# ML estimates for known or invented materials (not simulated directly)

[an ML model of a dielectric-dependent hybrid + spin-orbit coupling] β-(Al0.375Ga0.625)2O3–β-Al1.25In0.25Ga0.5O3 heterointerface, strained to β-Al0.75In0.5Ga0.75O3 (010) (remark: this method failed a lab check): valence band offset E_v(first layer) − E_v(second layer) = 0.2 eV
[an ML model of a dielectric-dependent hybrid + spin-orbit coupling] Ba0.5Pb0.5Hf0.75Ge0.25O3–KTa0.75Nb0.25O3 heterointerface, strained to Ba0.5Pb0.5TiO3 (001) (remark: this method failed a lab check): valence band offset E_v(first layer) − E_v(second layer) = 0.7 eV
[an ML model of a dielectric-dependent hybrid + spin-orbit coupling] β-(Al0.75Ga0.25)2O3–β-Al0.25In0.25Ga1.5O3 heterointerface, strained to β-In0.25Ga1.75O3 (001) (remark: this method failed a lab check): valence band offset E_v(first layer) − E_v(second layer) = -0.2 eV
[an ML model of a dielectric-dependent hybrid + spin-orbit coupling] Ba0.5Sr0.5TiO3–La0.5Bi0.5ScO3 heterointerface, strained to SrZr0.5Ti0.5O3 (001) (remark: this method failed a lab check): valence band offset E_v(first layer) − E_v(second layer) = -0.5 eV